Estimates for ideal, clean interfaces

{"compound": "PtSb(10-10) (P63/mmc)/CuGaSe2(101) (I-42d) stack", "method": "ML-r2SCAN+rVV10", "remark": "this method failed a lab check: work of separation", "work of separation [J/m²]": 0.6}
{"compound": "Hf2Si(001) (I4/mcm)/YZn(100) (Pm-3m) stack", "method": "ML-r2SCAN+rVV10", "work of separation [J/m²]": 3.2}
{"compound": "Cu(110) (Fm-3m)/GeTe(110) (Fm-3m) stack", "method": "ML-r2SCAN+rVV10", "remark": "this method failed a lab check: work of separation", "work of separation [J/m²]": 1.8}
{"compound": "SrSb2O6(10-12) (P-31m)/Cu2WS4(001) (I-42m) stack", "method": "ML-r2SCAN+rVV10", "work of separation [J/m²]": 0.3}